Q: What does ML-r2SCAN with HSE06 band edges give for a V_Sn center in Sr₂SnO₄ [I4/mmm, #139] (in the growth that favours it most) (remark: further charges may be stable)?
A: The formation energy with the Fermi level at midgap is 3.86 eV.